About these data: all values are estimated by a machine-learned model of the named method and are neither calculated nor measured. Some random noise has been added.

Next is the first-neighbour pair formed by P at a site normally held by O and substitutional Bi on the O site in α-quartz SiO2, where ML-predicted HSE06 puts the binding energy (cost of moving the two defects far apart, all species neutral) at 1.64 eV.
Modelling substitutional Si on the O site immediately neighbouring interstitial Ag in θ-Al2O3 with ML-predicted HSE06, one finds that the defect binding energy (pair and separate parts all uncharged, positive means bound) is 3.1 eV.
The entry for the nearest-neighbour configuration of the P_O substitutional defect and P substituting for Sr in tetragonal SrTiO3 (remark: all defects neutral) records the ML-predicted HSE06 binding energy as about 3.1 eV.
Evaluating the defect-defect binding energy for the V_O defect as a nearest neighbour of a single Fe atom replacing Al in LaAlO3 (remark: all defects neutral) with ML-predicted HSE06 gives 1.2 eV.
